junction between InAs and Cd0.1875Mg0.8125Se0.9375Te0.0625 on GaSb(001) by ML-HSE06 + SOC => estimated band gap Eg of InAs 0.280 eV
junction between Al0.75Ga0.25As and Zn0.5Cd0.5S on GaAs(110) by ML-HSE06 + SOC => estimated band gap Eg of Al0.75Ga0.25As 1.96 eV